# Predictions of a model fitted to DFT

ML-r2SCAN+rVV10 predicts that non-crystalline ZnO-Ta2O5-GeO2-WO3 (15.2 mol% GeO2, 8.7 mol% Ta2O5 and 5.4 mol% WO3, balance ZnO) (remark: a learned potential made the glass) has a density of 6.15 g/cm³.